At the ML-r2SCAN level, a LaInGaSn(331) slab (F-43m) shows a work function of 3.6 eV. At the ML-r2SCAN with HSE06 band edges level, a VCoSi contact on cadmium telluride (001) (remark: this method failed a lab check) shows an electron barrier of 0.5 eV.